Rough figures, taken from calculations and perturbed at random.

The short answer is that the approximate HSE06 with spin–orbit coupling hole barrier from the first layer into the second for the GaSb–GaAs₀.₁₂₅Sb₀.₈₇₅ heterointerface (substrate: InAs(001)) is 0.05 eV.
We consider the β-Al₀.₅In₀.₂₅Ga₁.₂₅O₃–β-Ga₂O₃ heterointerface (substrate: β-Ga₂O₃(−201)) (remark: this method failed a lab check: barrier for holes), for which the approximate dielectric-dependent hybrid with spin–orbit coupling hole barrier from the first layer into the second is about 0.19 eV.
Q: What is the approximate HSE06 with spin–orbit coupling hole barrier from the first layer into the second for the AlAs–GaP₀.₆₂₅Sb₀.₃₇₅ heterointerface (substrate: GaAs(001))? A: -1.00 eV.
Here the hole barrier from the first layer into the second for Ge/Si0.53125Ge0.34375Sn0.125 on Ge(110) is given by approximate HSE06 with spin–orbit coupling as about 0.19 eV.
According to approximate HSE06 with spin–orbit coupling, the hole barrier from the first layer into the second for Si0.59375Ge0.375Sn0.03125/Si0.5Ge0.5 on Si0.5Ge0.5(001) equals -0.10 eV.
